Neural-network predictions.

Bi1 K2 P1 Se4 [P2/m]
functional: ML-r2SCAN + SOC
energy separation of the spin-split conduction bands: 0 meV

Cs1 In1 Na2 S3 [Pmmn]
functional: ML-r2SCAN + SOC
energy separation of the spin-split conduction bands: 0 meV

Ba3 C3 Ir1 O3 [P63/m]
functional: ML-r2SCAN + SOC
energy separation of the spin-split conduction bands: 0 meV

C14H12O4Se [Cc]
functional: ML-r2SCAN + SOC
energy separation of the spin-split conduction bands: 0 meV